Li8AsNb7O24 (No. 146), Li diffusing interstitially, ion charge: 1, path: the easiest; ML-HSE06 on a learned potential's paths; activation barrier for hopping 0.80 eV
Cr3Ga/InAlAs2 (001) contact; ML-r2SCAN with HSE06 band edges (remark: this method failed a lab check); n-SBH 0.54 eV
ZrO2 (001) (P42/nmc)/Cs2PtCl6 (110) (Fm-3m) stack; ML-r2SCAN+rVV10 with HSE06 band edges; band offset VBM(ZrO2) − VBM(Cs2PtCl6) -0.32 eV
KSc5S8 (C2/m); ML-r²SCAN; mh* 0.88 m_e
Rh (001)/SiC (110) (zinc blende structure) interface; ML-r2SCAN+rVV10 with HSE06 band edges; n-SBH 0.93 eV
AcErSc2O6 (No. 26); ML-r²SCAN; G-modulus 83 GPa
HfNi5Be (P4/mmm); ML-r²SCAN; B0 188 GPa
a-ZrO2–Ti3Ir interface, interfacial oxygen 4.5 nm⁻²; ML-r²SCAN (remark: a learned potential made the glass); W_sep (unrelaxed) 4.26 J/m^2